Values estimated by a neural network (not simulated directly):

Formula & Space group & Case & Theory & Migration energy barrier [eV] \\
\hline
RbCaPSe4 & P21/m & P migration by the vacancy mechanism, charge: 2, path: the easiest & ML-HSE06 on a learned potential's paths & 0.9 \\
Si31C33 & P-43m & Si migration by the vacancy mechanism, path: the easiest & ML-r²SCAN on a learned potential's paths & 2.6 \\
Al5C3P & P6_3mc, no. 186 & aluminum interstitial migration, ion charge: 3, path: the easiest & ML-r²SCAN on a learned potential's paths & 0.7 \\
VSb(PO4)2 & C2/m, no. 12 & vanadium vacancy hopping, ion charge: 2, path: the easiest & ML-HSE06 on a learned potential's paths & 2.1 \\
Mg4InPSe4 & P6_3mc, no. 186 & phosphorus interstitial migration, ion charge: 2, path: the easiest & ML-r²SCAN on a learned potential's paths & 0.8 \\
Ra5SrO6 & C2/m & Ra migration by the vacancy mechanism, charge: 2, path: the easiest & ML-HSE06 on a learned potential's paths & 1.2 \\
As4O6 & P6_3/mmc, no. 194 & oxygen interstitial migration, ion charge: 3, path: the easiest & ML-r²SCAN on a learned potential's paths & 0.6 \\
BaMoO4 & I4_1/a, no. 88 & barium vacancy hopping, ion charge: 2, path: the easiest & ML-HSE06 on a learned potential's paths & 1.6 \\
Sr2Ge6O13 & C2/m & Sr migration by the vacancy mechanism, charge: 2, path: the easiest & ML-HSE06 on a learned potential's paths & 2.4 \\
Se2Ge2AsP3 & C2 & Se migration by the interstitial mechanism, charge: 2, path: the easiest & ML-HSE06 on a learned potential's paths & 0.5 \\
Hf3Al4C6 & R-3m, no. 166 & aluminum vacancy hopping, path: the easiest & ML-r²SCAN on a learned potential's paths & 1.4 \\
CdGaAsS & R3m, no. 160 & cadmium vacancy hopping, ion charge: 2, path: the easiest & ML-r²SCAN+rVV10 on a learned potential's paths & 0.8 \\
MoC5 & P6_322, no. 182 & carbon vacancy hopping, path: the easiest & ML-r²SCAN on a learned potential's paths & 1.4 \\
GaTaO4 & C2/m, no. 12 & gallium vacancy hopping, ion charge: 3, path: the easiest & ML-r²SCAN on a learned potential's paths & 1.6 \\
CaSc2Se3 & Immm, no. 71 & selenium interstitial migration, path: the easiest & ML-r²SCAN on a learned potential's paths & 0.2 \\
C40 TiSi2 & - & silicon vacancy hopping, path: the easiest & ML-r²SCAN on a learned potential's paths & 0.3 \\